1. Pd₃Cl₄Bi in I4/mmm: ML-r2SCAN hyperbolic bandwidth 0.270 eV
2. Ba₂Pd₃Ni₂ in C2/m: ML-r2SCAN hyperbolic bandwidth 0.000 eV
3. Nb₃SnB₂ in P1: ML-r2SCAN hyperbolic bandwidth 0.000 eV
4. Hf5In in P-3m1: ML-r2SCAN hyperbolic bandwidth 0.000 eV
5. Fe₄W₅ in C2/m: ML-r2SCAN hyperbolic bandwidth 0.000 eV
6. ZnZr₈N₄ in I4/m: ML-r2SCAN hyperbolic bandwidth 0.000 eV
7. ScHfCuC in P-3: ML-r2SCAN hyperbolic bandwidth 0.000 eV
8. Ba₄MgIn₂ in R-3m: ML-r2SCAN hyperbolic bandwidth 0.000 eV